Rough figures, taken from calculations and perturbed at random

With approximate HSE06, we obtain for C on O's site next to P on Si's site in alpha-quartz SiO2 (P3221) a trap level Et − Ev (+1/0) of 2.63 eV.
With approximate HSE06, we obtain for the Hf vacancy complexed with the O vacancy (V(Hf)–V(O)) in monoclinic HfO2 (P21/c) (remark: the host may rearrange around v_Hf–v_O(0)) a trap level Et − Ev (0/-2) of 1.51 eV.
Calculations on Ti on Zr's site next to interstitial O in monoclinic ZrO2 (P21/c) with approximate HSE06 yield a trap level Et − Ev (+1/0) of 1.38 eV.
Calculations on a Si antisite on the Hf site complexed with a Si antisite on the Hf site (Si(Hf)–Si(Hf)) in hafnon (HfSiO4) with approximate HSE06 yield a trap level Et − Ev (+2/+1) of 1.31 eV.
Calculations on La at the Hf position complexed with the O vacancy (La(Hf)–V(O)) in ordered Hf0.5Zr0.5O2 (Pc) (atomically ordered alloy) with approximate HSE06 yield a trap level Et − Ev (+2/+1) of 0.85 eV.
Calculations on N at the O position complexed with interstitial H (N(O)–H(i)) in sapphire (Al2O3) with approximate HSE06 yield a trap level Et − Ev (+2/+1) of 0.9 eV.